Crystal	Space group	Functional	Formation energy [eV/atom]
beta-Cs2O4S	-	ML-r2SCAN+U	-2.1
CaAl2Cu7Au	Cmmm	ML-DFT-r2SCAN	-0.2
IrNbO6Sr2	P6_3/mmc	ML-DFT-r2SCAN	-2.6
Al8Co10InPt	Cmcm	ML-DFT-r2SCAN	-0.4
Ru4Pd2Be5	I4/mmm	ML-DFT-r2SCAN	-0.3
GePd3Y3	Imm2	ML-DFT-r2SCAN	-0.9
VAsO4	P213	ML-DFT-r2SCAN	-1.9
Os3Si	P4/mmm	ML-r2SCAN+rVV10	0.0